At the ML-r²SCAN level, InCo3Sc4 (P4/mmm, tetragonal) shows a Poisson ratio of 0.235.